- GaScTe2Se [C2/m], Au on the Sc site (Au_Sc): ML-r2SCAN+rVV10 with HSE06 band edges (remark: further charges may be stable) donor level (+/0) above Ev 0.05 eV
- ZrCd2O4 [Pnma], Nb on the Zr site (Nb_Zr): ML-HSE06 (remark: further charges may be stable) donor level (+/0) above Ev 3.15 eV